Approximate values from a learned model

| Formula | Symmetry | Functional | Bulk over shear modulus |
|---|---|---|---|
| Sr6Ge3Ru4O20 | I4/mmm | ML-r²SCAN | 1.9 |